Machine-learning estimates, not calculations

film of TiAl(101) on berlinite-structured GaPO4(01−12) / ML-predicted r2SCAN+rVV10 (remark: this method failed a lab check: a work of adhesion's change between two substrates) / work of separation 1.95 J/m²
hexagonal Ti(10-11) grown on β-WP2(010) / ML-predicted r2SCAN+rVV10 / work of separation 4.82 J/m²
cubic TiN(100) grown on cubic CoSi(100) / ML-predicted r2SCAN+rVV10 / work of separation 2.76 J/m²
film of Pb(001) on orthorhombic perovskite-structured LaGaO3(120) / ML-predicted r2SCAN+rVV10 (remark: this method failed a lab check: a work of adhesion's change between two substrates) / work of separation 0.53 J/m²
R-3m Y2C(0001) on P63/mmc Hf3Al3C5(0001) / ML-predicted r2SCAN+rVV10 / work of separation 2.4 J/m²
P-3m1 NiTe2(0001) on R-3m Ba2PCl(10-14) / ML-predicted r2SCAN+rVV10 (remark: this method failed a lab check: work of separation) / work of separation 0.71 J/m²
hexagonal Zr(10-11) grown on trigonal CaIr2P2(0001) / ML-predicted r2SCAN+rVV10 (remark: this method failed a lab check: work of separation) / work of separation 3.79 J/m²
cubic LuPd(110) grown on pyrite-type PdAs2(100) / ML-predicted r2SCAN+rVV10 / work of separation 2.51 J/m²
β′-TaRu(101) grown on chalcopyrite AgGaTe2(110) / ML-predicted r2SCAN+rVV10 (remark: this method failed a lab check: work of separation) / work of separation 2.08 J/m²
fcc Pt(110) grown on orthorhombic Au2O3(110) / ML-predicted r2SCAN+rVV10 (remark: this method failed a lab check: work of separation) / work of separation 3.33 J/m²
tetragonal Sn(100) grown on cubic CeO2(111) / ML-predicted r2SCAN+rVV10 (remark: this method failed a lab check: work of separation) / work of separation 0.95 J/m²
body-centered tetragonal In(101) grown on SnSe(010) [Cmcm] / ML-predicted r2SCAN+rVV10 (remark: this method failed a lab check: work of separation) / work of separation 0.58 J/m²
tetragonal TiAl3(001) grown on monoclinic LaTaO4(100) / ML-predicted r2SCAN+rVV10 (remark: this method failed a lab check: work of separation) / work of separation 1.43 J/m²
L12 CuAu3(100) grown on orthorhombic NiSi(001) / ML-predicted r2SCAN+rVV10 / work of separation 2.91 J/m²
hexagonal HfB2(11-20) grown on orthorhombic PdSi(011) / ML-predicted r2SCAN+rVV10 / work of separation 3.91 J/m²
rock-salt InTe(100) grown on tetragonal ZnGa2Te4(100) / ML-predicted r2SCAN+rVV10 (remark: this method failed a lab check: work of separation) / work of separation 0.39 J/m²